Machine-learning estimates for known or invented materials (not calculations)

formula  space group  case  theory  remark  result
niobium gallium bismuth aluminum oxide glass (Ga/(Nb+Ga+Bi+Al) = 0.22, Bi/(Nb+Ga+Bi+Al) = 0.2, Al/(Nb+Ga+Bi+Al) = 0.16)  -  -  ML-r²SCAN  a learned potential made the glass  ε$_{s}$ 18
YCoIr  Imma  -  ML-r²SCAN  -  estimated bandgap 0.0 eV
NiBBi  P$\bar{1}$, no. 2  -  ML-r²SCAN+D4  -  elastic shear modulus 22 GPa
film of Co(0001) on Al-terminated V$_{2}$AlC(0001) (211 MAX structure)  -  -  ML-r²SCAN+rVV10  this method failed a lab check  W$_{sep}$ 4.1 J/m^2
HgIn$_{4}$Sb$_{4}$Te  R3m, no. 160  -  ML-r²SCAN  -  formation energy from the elements -0.2 eV/atom
MgAl$_{2}$SiAs$_{4}$  I$\bar{4}$2m, no. 121  -  ML-HSEsol  -  electronic contribution to the dielectric constant 8
Fe$_{2}$Pd$_{6}$Ga  Fmmm, no. 69  neutral missing gallium atom, Ga-rich limit  ML-r²SCAN  -  defect formation energy 2.3 eV
CoCu$_{2}$ (001)  Cmme, no. 67  -  ML-r²SCAN  -  electron work function 4.6 eV
silicon titanium scandium oxide glass (Ti/(Si+Ti+Sc) = 0.31, Sc/(Si+Ti+Sc) = 0.22)  -  -  ML-r²SCAN  a learned potential made the glass  formation energy -3.1 eV/atom
ThRhGa  P$\bar{6}$2m, no. 189  -  ML-PBEsol + SOC  -  electrical resistivity at 300 K 51 uOhm cm
HfTa$_{3}$MnRh$_{6}$Au$_{9}$  P222$_{1}$, no. 17  -  ML-r²SCAN  -  formation energy from the elements -0.4 eV/atom
Ag$_{2}$CdGeSe$_{4}$  I$\bar{4}$2m, no. 121  cobalt substituting for germanium  ML-HSE  further charges may be stable  acceptor level (0/−) above E$_{v}$ 0.2 eV
Ga$_{2}$SiO$_{5}$  C2/c, no. 15  missing oxygen atom, in the growth environment that most promotes this defect  ML-r²SCAN+rVV10 with HSE06 band edges  further charges may be stable  formation energy with the Fermi level at midgap 0.7 eV
Y$_{5}$BiS$_{4}$ (310)  I4/m, no. 87  -  ML-r²SCAN  -  surface energy γ 0.5 J/m^2
BaZnSnSe$_{4}$  Ama2, no. 40  Zn–Ba antisite pair, charge: 0  ML-r²SCAN  -  antisite pair formation energy (nearby sites) 2.7 eV
KCd$_{2}$Sb$_{2}$  I4/mmm, no. 139  -  ML-r²SCAN+rVV10  -  elastic shear modulus 10 GPa
RbHg$_{2}$O$_{2}$ (011)  P$\bar{1}$, no. 2  from the bulk band edges  ML-HSE  -  ionization potential 4.9 eV
Ca$_{9}$Ta$_{5}$Nb$_{3}$Bi$_{6}$Au$_{6}$  R$\bar{3}$, no. 148  -  ML-r²SCAN  -  estimated bandgap 0.0 eV
LaAl$_{3}$(BO$_{3}$)$_{4}$  R32, no. 155  -  ML-r²SCANh  -  formation energy from the elements -3.1 eV/atom
Si0.4375Ge0.5Sn0.0625/Si0.5625Ge0.4375 on In0.25Ga0.75As(001)  -  -  ML-HSE06 + SOC  this method failed a lab check  CBM of Si$_{0.5625}$Ge$_{0.4375}$ relative to Si$_{0.4375}$Ge$_{0.5}$Sn$_{0.0625}$ -0.2 eV
LiNi$_{2}$Pt (112)  P4/mmm, no. 123  -  ML-r²SCAN  -  electron work function 4.1 eV
antiperovskite Y$_{3}$InC  -  In–Y antisite pair, charge: 0  ML-r²SCAN  -  antisite pair formation energy (nearby sites) 5.8 eV
BaSr$_{3}$V$_{8}$O$_{24}$ (001)  P42$_{1}$2, no. 90  from the bulk band edges  ML-r²SCAN+U  -  ionization potential 7.0 eV
SrSc$_{2}$CuBiS$_{6}$  Pnnm, no. 58  strontium-on-copper antisite defect, in the growth environment that most promotes this defect  ML-r²SCAN+rVV10 with HSE06 band edges  further charges may be stable  formation energy with the Fermi level at midgap 2.7 eV
La$_{3}$Y$_{3}$MnVCo$_{16}$  C222, no. 21  -  ML-r²SCAN  -  intraband plasma frequency 2.2 eV
In$_{0.8125}$Ga$_{0.1875}$P/In$_{0.5}$Al$_{0.3125}$Ga$_{0.1875}$As interface on Ge(110)  -  -  ML-HSE06 + SOC  this method failed a lab check  VBM of In$_{0.8125}$Ga$_{0.1875}$P relative to In$_{0.5}$Al$_{0.3125}$Ga$_{0.1875}$As -0.4 eV
Zn$_{0.4375}$Mg$_{0.5625}$S$_{0.875}$Se$_{0.125}$/Zn$_{0.6875}$Mg$_{0.3125}$Se interface on ZnSe(001)  -  -  ML-HSE06 + SOC  this method failed a lab check  CBM of Zn$_{0.6875}$Mg$_{0.3125}$Se relative to Zn$_{0.4375}$Mg$_{0.5625}$S$_{0.875}$Se$_{0.125}$ -0.3 eV
LiLa$_{2}$Al$_{16}$  R3m, no. 160  -  ML-r²SCAN  -  formation energy from the elements -0.2 eV/atom
Y$_{2}$Se$_{3}$ (yttrium sesquiselenide)  C2/m, no. 12  iron substituting for yttrium  ML-r²SCAN with HSE06 band edges  further charges may be stable  acceptor level (0/−) above E$_{v}$ 1.1 eV
Cs$_{2}$HgS (110)  Fm$\bar{3}$m, no. 225  from the bulk band edges  ML-HSE  -  ionization potential 3.8 eV
Ge–As–Te glass (9 at.% Ge, 16 at.% As and 75 at.% Te)  -  -  ML-HSE  a learned potential made the glass  estimated bandgap without tail states 1.3 eV
NbCr$_{2}$–Ge(111) interface  -  -  ML-r²SCAN  -  γ$_{int}$ 0.6 J/m^2